These calculated values have been blurred a little, so none is exact.

Using approximate HSE, we find that the migration barrier along [0 1 0] for tin hopping between interstitial positions in θ-Al2O3 (net charge 0) is about 0.70 eV.
The predicted ΔEm for 3D migration for Cd migration by the vacancy mechanism in ZnTe (F-43m, zinc-blende, on Zn's site, paired with a vacancy of Zn, charge -2), using approximate HSE, is about 1.55 eV.
Approximate r²SCAN predicts the ΔEm for 3D migration for Ti migration by the vacancy mechanism in Au (Fm-3m, fcc, on Au's site, paired with a vacancy of Au) to be about 1.48 eV.
We consider argon hopping between interstitial positions in rhombohedral YOF (net charge 0), for which the approximate r²SCAN Em in the (0 0 1) plane is about 0.96 eV.
The approximate HSE migration barrier along [1 0 0] for Hf migration by the interstitial mechanism in ZrO2 (P21/c, monoclinic, charge +4) is 2.00 eV.
With approximate r²SCAN, the Em in the (0 0 1) plane for Ga migration by the interstitial mechanism in MoS2 (P63/mmc, bulk 2H, charge +1) (remark: r2SCAN's barrier changed by -0.12 eV from the smaller supercell to the larger, so it may not be converged in the cell's size) is about 1.45 eV.
We report the approximate HSE Em in the (0 0 1) plane for sodium hopping between interstitial positions in 4H-SiC (singly positive) as about 2.56 eV.
If approximate r²SCAN is used for ruthenium hopping between interstitial positions in wurtzite GaN (doubly positive) (remark: At the highest saddle the closed shell isn't the lowest electronic state; If the spin changes on the way, to 2 unpaired electrons, the barrier in r2SCAN could be as low as 2.25 eV; If the spin changes on the way, to 2 unpaired electrons, the barrier in HSE06 could be as low as 2.46 eV), the resulting Em in the (0 0 1) plane is about 2.66 eV.
